At the ML-DFT (r2SCAN) level, a dilute Ga dopant in α-wolfram shows a heat of solution from its element of 0.75 eV.

According to ML-DFT (r2SCAN), a dilute Cu dopant in cubic Pd (palladium) in Fm-3m has a heat of solution from its element of -0.19 eV.

At the ML-DFT (r2SCAN) level, a dilute Sr solute in Al in P63/mmc shows a heat of solution from its element of 1.43 eV.

At the ML-DFT (r2SCAN) level, a dilute Sb dopant in fcc metallic silver shows a heat of solution from its element of 0.23 eV.

According to ML-DFT (r2SCAN), a dilute Ge dopant in hexagonal Zr (zirconium) in P6_3/mmc has a heat of solution from its element of -1.07 eV.

At the ML-DFT (r2SCAN) level, a dilute Au dopant in cubic Rh (elemental rhodium) in Fm-3m shows a heat of solution from its element of 0.79 eV.